TcSi3 on amorphous ZrO2 with 2 O/nm² between them was studied in ML-r²SCAN (remark: a learned potential made the glass), where its rigid work of separation equals 2.72 J/m².
Within ML-r²SCAN, IrPt/amorphous HfSiO$_4$, interfacial oxygen 7 nm⁻² (remark: a learned potential made the glass; this method failed a lab check) is found to have an effective work function (EWF) of 6.48 eV.
tetragonal spinel GeO$_4$Zn$_2$ was studied in ML-HSE, where its electronic contribution to the dielectric constant equals 3.73.
Within ML-r²SCAN+D4, orthorhombic GeO$_4$Se in Pnma is found to have a shear modulus of 48.1 GPa.